Machine-learning estimates, not calculations

Within ML-predicted HSE06, a defect pair of Zn on the C site and Au on the C site in 3C-silicon carbide is found to have a binding energy (positive if they attract) (Au_C(0) + Zn_C(0) → Au_C–Zn_C(0)) of 1.57 eV.
Within estimated HSE06, Ga on Zr's site next to Mn on Zr's site in HfZrO4 (Pc) (an ordered alloy) is found to have a binding energy (positive if they attract) (between neutral defects) of 0.59 eV.
Within surrogate HSE06, a defect pair of the O self-interstitial and a Cu interstitial defect in baddeleyite-type hafnia is found to have a binding energy (positive if they attract) (Cu_i(+1) + O_i(-2) → Cu_i–O_i(-1)) of 0.92 eV.
Within ML-predicted HSE06, a defect pair of Sb on the Al site and In on the Al site in rhombohedral perovskite LAO is found to have a binding energy (positive if they attract) (Fermi level at mid-gap) of 0.05 eV.
Within ML-HSE06, N on O's site next to S on O's site in bixbyite In2O3 (Ia-3) is found to have a binding energy (positive if they attract) (N_O(-1) + S_O(0) → N_O–S_O(-1)) of 0.15 eV.
A defect pair of Ta on the Ga site and Si on the Ga site in beta-gallium(III) oxide was studied in estimated HSE06, where its binding energy (positive if they attract) (Si_Ga(+1) + Ta_Ga(+1) → Si_Ga–Ta_Ga(+2)) equals -0.28 eV.
Within ML-predicted HSE06, a defect pair of Y on the Zr site and Mg on the Zr site in m-zirconium dioxide is found to have a binding energy (positive if they attract) (Mg_Zr(+1) + Y_Zr(0) → Mg_Zr–Y_Zr(+1)) of 0.9 eV.
A defect pair of a Mn interstitial defect and Ta on the Sn site in rutile tin dioxide was studied in ML-estimated HSE06, where its binding energy (positive if they attract) (Fermi level at the conduction band's bottom) equals 0.17 eV.
Within estimated HSE06, a defect pair of a Mn interstitial defect and N on the Al site in 2H-aluminum nitride is found to have a binding energy (positive if they attract) (between neutral defects) of 4.65 eV.
Within ML-estimated HSE06, a defect pair of a K interstitial defect and Lu on the Ga site in hexagonal gallium nitride is found to have a binding energy (positive if they attract) (Lu_Ga(0) + K_i(+1) → Lu_Ga–K_i(+1)) of 0.11 eV.
A defect pair of Te on the N site and Si on the N site in beta-silicon nitride (P63/m, No. 176) was studied in ML-HSE06, where its binding energy (positive if they attract) (Fermi level at the valence band's top) equals -0.43 eV.
Within surrogate HSE06, a defect pair of Re on the Zn site and Br on the Te site in cubic zinc telluride is found to have a binding energy (positive if they attract) (Br_Te(+1) + Re_Zn(0) → Br_Te–Re_Zn(+1)) of 0.33 eV.
A defect pair of N on the O site and Be on the Sn site in alpha-tin monoxide (P4/nmm, No. 129) was studied in ML-estimated HSE06, where its binding energy (positive if they attract) (between neutral defects) equals 0.44 eV.
A defect pair of an O vacancy defect and Te on the O site in anatase titanium dioxide was studied in ML-HSE06, where its binding energy (positive if they attract) (Te_O(+4) + v_O(+2) → Te_O–v_O(+6)) equals -0.01 eV.
Within ML-estimated HSE06, a defect pair of I on the O site and Ca on the Ge site in hexagonal germania is found to have a binding energy (positive if they attract) (between neutral defects) of 5.34 eV.
Within ML-predicted HSE06, a defect pair of a Be interstitial defect and a substitutional P impurity in cubic diamond (carbon) is found to have a binding energy (positive if they attract) (Fermi level at the conduction band's bottom) of 1.06 eV.
In on Si's site next to interstitial H in HfSiO4 (I41/amd) was studied in ML-predicted HSE06, where its binding energy (positive if they attract) (In_Si(-1) + H_i(-1) → In_Si–H_i(-2)) equals 0.05 eV.
Cu on Al's site next to Sn on Al's site in α-Al2O3 (R-3c) was studied in ML-predicted HSE06, where its binding energy (positive if they attract) (Fermi level at the valence band's top) equals -0.45 eV.
Within surrogate HSE06, a defect pair of a C interstitial defect and Se on the O site in wurtzite zinc oxide (P63mc, No. 186) is found to have a binding energy (positive if they attract) (Fermi level at mid-gap) of 0.1 eV.
A defect pair of P on the O site and Mn on the Mg site in B1 magnesium oxide was studied in ML-predicted HSE06, where its binding energy (positive if they attract) (Mn_Mg(-1) + P_O(-1) → Mn_Mg–P_O(-2)) equals 0.45 eV.
Within surrogate HSE06, a defect pair of a Be interstitial defect and Cl on the As site in ZB gallium arsenide is found to have a binding energy (positive if they attract) (Fermi level at the conduction band's bottom) of 0.9 eV.
Within surrogate HSE06, a defect pair of Sr on the Mo site and Cl on the S site in 2H-molybdenum disulphide is found to have a binding energy (positive if they attract) (between neutral defects) of 1.79 eV.
A defect pair of a Na interstitial defect and Te on the O site in quartz (silica) (P3221, No. 154) was studied in ML-HSE06, where its binding energy (positive if they attract) (Te_O(+2) + Na_i(+1) → Te_O–Na_i(+3)) equals -1.33 eV.
Within ML-estimated HSE06, a defect pair of a vanadium interstitial defect and a substitutional Te impurity in c-silicon is found to have a binding energy (positive if they attract) (Fermi level at the conduction band's bottom) of 0.98 eV.